Approximate values from a learned model for real and hypothetical materials (not first-principles results).

We ran ML-DFT-r2SCAN on ordered Sr0.5Ca0.5UO4 (R-3m) and found that its hole mass is 1.95 m_e.
We ran ML-DFT-r2SCAN on Fr3Rb2Zr5Cl25 (R3m) and found that its hole mass is 10.0 m_e.
We ran ML-DFT-r2SCAN on La2O2(SiO3) (P63/mmc) and found that its hole mass is 2.22 m_e.
When Sc(O2)(PO4) (P21/c) is calculated with ML-DFT-r2SCAN, the hole mass is 7.6 m_e.